Estimated by a model fitted to DFT

When fluorite-type PtIn2(111) on an orthorhombic Ti6Ge5(011) substrate is calculated with ML-r2SCAN+rVV10, the ideal work of separation is 2.2 J/m2.
We ran ML-r2SCAN+rVV10 on Fm-3m TaN(100) on Pm-3m FeRh(110) and found that its ideal work of separation is 2.5 J/m2.
We ran ML-r2SCAN+rVV10 on I4/mmm OsAl2(001) on Pm-3m ScF3(110) and found that its ideal work of separation is 0.7 J/m2.
When Im-3m V(110) on Ima2 Ca2Al2O5(010) is calculated with ML-r2SCAN+rVV10 (remark: this method failed a lab check: work of separation), the ideal work of separation is 2.6 J/m2.
We ran ML-r2SCAN+rVV10 on tetragonal molybdenum dioxide (101) on an orthorhombic yttrium orthoferrite (001) substrate (remark: this method failed a lab check: work of separation) and found that its ideal work of separation is 1.9 J/m2.
When Pnma SrRuO3(010) on Pmmn Cu3Sn(001) is calculated with ML-r2SCAN+rVV10, the ideal work of separation is 1.7 J/m2.
When orthorhombic Ir2Si(100) on a tetragonal MnIr(112) substrate is calculated with ML-r2SCAN+rVV10, the ideal work of separation is 4.7 J/m2.
When P63/mmc Zr(10-10) on P63/mmc CrSb(0001) is calculated with ML-r2SCAN+rVV10, the ideal work of separation is 3 J/m2.
We ran ML-r2SCAN+rVV10 on monoclinic lanthanum tantalate (100) on an orthorhombic bismuth metasilicate (110) substrate and found that its ideal work of separation is 1.6 J/m2.
We ran ML-r2SCAN+rVV10 on F-43m AlP(111)A on P63/mmc InGaO3(10-10) and found that its ideal work of separation is 1.5 J/m2.
We ran ML-r2SCAN+rVV10 on tin selenide (100) (Pnma) on a rhombohedral Sb2TeSe2(0001) substrate and found that its ideal work of separation is 0.3 J/m2.
We ran ML-r2SCAN+rVV10 on YLF(112) covered by Pt3Sn(111) (remark: this method failed a lab check: a work of adhesion's change between two substrates) and found that its ideal work of separation is 0.4 J/m2.
When cubic yttrium antimonide (100) on a titanium dioxide (110) (P42/mnm) substrate is calculated with ML-r2SCAN+rVV10 (remark: this method failed a lab check: work of separation), the ideal work of separation is 1 J/m2.
When trigonal tantalum hemicarbide (0001) on an α-W(110) substrate is calculated with ML-r2SCAN+rVV10, the ideal work of separation is 6 J/m2.
We ran ML-r2SCAN+rVV10 on Fd-3m Ge(111) on I4/mcm TlInTe2(110) and found that its ideal work of separation is 1.2 J/m2.
We ran ML-r2SCAN+rVV10 on trigonal SrZn2As2(10-11) on a rhombohedral germanium telluride (11-20) substrate and found that its ideal work of separation is 0.5 J/m2.